Surrogate-model predictions for possibly hypothetical materials (not first-principles results).

With ML-r2SCAN+rVV10, we obtain for Re(0001) in contact with VN(110) (remark: this method failed a lab check) a work of separation (WoS) of 4.35 J m⁻².
Calculations on the trigonal Cu1 Pd2 Se3 (0001) surface [P-3m1] with an ML model of the study of adsorption in HSE06 (starting from r2SCAN's structures) yield an E_ads of OH (HSE06) of 1.23 eV.
Calculations on monolayer phosphorene on Ru(0001) with ML-r2SCAN+rVV10 with HSE06 band edges (remark: this method failed a lab check) yield a Schottky barrier to the conduction band of 0.51 eV.
With ML-HSE06+SOC, we obtain for an InAs/InAs0.625P0.1875Sb0.1875 heterostructure on In0.1875Ga0.8125Sb(001) (remark: this method failed a lab check) a barrier height for holes going from the first layer to the second layer of -0.09 eV.
With ML-r2SCAN, we obtain for the Cs_N–N_Cs double antisite in orthorhombic Cs1 N2 V1 [Cmce] (charge: 0) an E_f (close antisite pair) of 6.27 eV.
With ML-r2SCAN+U and HSE06, we obtain for rhombohedral F6 Mo1 Zn1 [R-3] an electronic dielectric constant of 2.43.
Calculations on the orthorhombic C1 Sc3 (0 0 1) surface [Immm] with ML-r2SCAN+D4 yield a WF of 3.23 eV.
With ML-r2SCAN, we obtain for an amorphous SiO2/HfO2 stack with an oxide layer whose cations are 75% titanium and 25% magnesium (remark: a learned potential made the glass; this method failed a lab check; the HfO2 is largely crystalline) a Vt shift of -0.132 V.
Calculations on rhombohedral Co1 Na9 O18 Pb6 [R3c] with ML-HSE06 yield an estimated energy band gap of 2.04 eV.
Calculations on RhSi on AlP(001) with ML-r2SCAN yield an interface energy E_int of 1.37 J m⁻².
With ML-r2SCAN+rVV10, we obtain for melt-quenched amorphous germanium-antimony-tellurium (36 at.% Ge, 46 at.% Sb and 18 at.% Te) (remark: a learned potential made the glass) a mass density ρm of 5.83 g/cm³.
With ML-r2SCAN, we obtain for orthorhombic Cu1 Ga2 H1 O4 [Pmn2_1] an estimated energy band gap of 1.23 eV.
With ML-r2SCAN, we obtain for amorphous Al85B15 (remark: a learned potential made the glass; the modulus is about 15% above a fully relaxed glass's) a modulus of elasticity of 91 GPa.
With ML-r2SCAN, we obtain for ZrTi2Rh2Sn3 [Amm2] a K0 of 134 GPa.
Calculations on CoAl(110) in contact with GaN(11−20) with ML-r2SCAN+rVV10 with HSE06 band edges yield a Schottky barrier to the conduction band of 1.21 eV.
Calculations on tetragonal Ba2 K1 O5 V1 [I4/mcm] with ML-r2SCAN yield an E_f of -2.78 eV atom⁻¹.
Calculations on orthorhombic Li1 O1 Zr3 [Cmcm] with ML-r2SCAN yield an estimated energy band gap of 0.00 eV.
With ML-r2SCAN+U, we obtain for LaCuF5 [P212121] an E_f of -3.34 eV atom⁻¹.
Calculations on hexagonal VB2(10-12) on a cubic ZrO2(110) substrate with ML-r2SCAN+rVV10 with HSE06 band edges (remark: this method failed a lab check) yield a Schottky barrier to the conduction band of 1.22 eV.
With ML-r2SCAN+U, we obtain for orthorhombic Mg1 O4 V1 Zn1 [C222_1] a CBM effective mass of 6.9 m0.
With ML-r2SCAN, we obtain for Sc4GeC2S [P-6m2] a Drude plasma frequency of 3.56 eV.
Calculations on the tetragonal Al2 Pt3 (1 1 8) surface [I4/mmm] with ML-r2SCAN yield a γ_surf of 1.62 J m⁻².
With ML-r2SCAN+rVV10, we obtain for monoclinic Ge1 S6 Sn4 [Cc] an effective mass (holes) of 0.99 m0.
Calculations on rhombohedral Bi1 In1 Sn1 [R3m] with ML-r2SCAN+rVV10 (remark: without LO-TO splitting) yield a highest optical phonon frequency at Γ of 126 cm⁻¹.
With ML-r2SCAN, we obtain for the monoclinic Au4 Ba7 P1 (1 1 0) surface [Cm] a WF of 2.39 eV.
With an ML model of a dielectric-dependent hybrid+SOC, we obtain for a KNbO3/PbTiO3 heterostructure on PrScO3(001) (remark: this method failed a lab check) a barrier height for holes going from the first layer to the second layer of -0.87 eV.
With ML-r2SCAN, we obtain for orthorhombic Na4 Nb2 O12 P1 Sb1 [Imm2] a shear modulus G of 74 GPa.
With ML-r2SCAN, we obtain for monoclinic B5 Ba1 O10 Rb3 [P2_1/c] a CBM effective mass of 0.56 m0.
With ML-r2SCAN, we obtain for the (001) surface of Hf6Th3Be6Bi2Pt10 [I4/mmm] a WF of 4.00 eV.
Calculations on the (11-1) surface of Cs8Sn3PbS8 [P21/c] with ML-r2SCAN yield an E_vac − E_VBM of 3.19 eV.
With ML-r2SCAN with HSE06's shift, we obtain for amorphous Ti81Ge12P7 oxide (remark: a learned potential made the glass; this method failed a lab check) an estimated Tauc gap of 4.10 eV.
With ML-r2SCAN+rVV10 with HSE06 band edges, we obtain for single-layer InSe/CoSi2(111) (remark: this method failed a lab check) a Schottky barrier to the conduction band of 0.74 eV.